Y3Sc2Ag5Se7S3 (P-4m2, no. 115), at T = 300 K / ML-r2SCAN meta-GGA / isotopically pure lattice thermal conductivity 0.77 W/(m K)
CaB2S4 (Cccm, no. 66) / ML-r²SCAN+rVV10 / mean lattice thermal conductivity with one isotope of each element at 300 K by the Boltzmann equation in r2SCAN 9.5 W/(m K)
SrBiS2F (P-4m2), at 300 K / ML-r²SCAN+rVV10 / isotopically pure lattice thermal conductivity 2.37 W/(m K)
Al7V6AsO18 (Cm, no. 8), at T = 300 K / ML-r²SCAN+U / isotopically pure lattice thermal conductivity 17.5 W/(m K)
Ba7Al6V2SnO23 (C2/c), at 300 K / ML-r2SCAN meta-GGA / isotopically pure lattice thermal conductivity 1.30 W/(m K)
GeSiSe4 (Aea2), temperature: 300 / ML-r²SCAN+rVV10 / mean lattice thermal conductivity with one isotope of each element at 300 K by the Boltzmann equation in r2SCAN 2.41 W/(m K)
ordered Zn0.25Hg0.75S (P-43m, no. 215) / ML-r2SCAN meta-GGA / mean lattice thermal conductivity with one isotope of each element at 300 K by the Boltzmann equation in r2SCAN 0.68 W/(m K)
LaGaWO6 (R3, no. 146) / ML-r2SCAN meta-GGA / mean lattice thermal conductivity with one isotope of each element at 300 K by the Boltzmann equation in r2SCAN 2.79 W/(m K)
Mg3GaAs3 (Pnma, no. 62), at T = 300 K / ML-r2SCAN meta-GGA / isotopically pure lattice thermal conductivity 1.58 W/(m K)
CsZnAlSe3 (P21/c), temperature: 300 / ML-r2SCAN meta-GGA / mean lattice thermal conductivity with one isotope of each element at 300 K by the Boltzmann equation in r2SCAN 0.62 W/(m K)
TiSn14PoO32 (I4132, no. 214) / ML-r2SCAN meta-GGA / mean lattice thermal conductivity with one isotope of each element at 300 K by the Boltzmann equation in r2SCAN 8.0 W/(m K)
ordered Cd0.25Zn0.75Te (I4/m, no. 87) / ML-r²SCAN+rVV10 / mean lattice thermal conductivity with one isotope of each element at 300 K by the Boltzmann equation in r2SCAN 4.5 W/(m K)
ZnBeS2 (I-42d, no. 122), at T = 300 K / ML-r2SCAN meta-GGA / isotopically pure lattice thermal conductivity 21.9 W/(m K)
Ni2InNbO6 (P-1, no. 2), at T = 300 K / ML-r²SCAN+U / isotopically pure lattice thermal conductivity 7.2 W/(m K)
Be2Ga3Ag3Sn2Se12 (I-4, no. 82), at T = 300 K / ML-r²SCAN+rVV10 / isotopically pure lattice thermal conductivity 1.68 W/(m K)
CoSn2F6·6H2O (P-1), at 300 K / ML-r²SCAN+U / isotopically pure lattice thermal conductivity 1.11 W/(m K)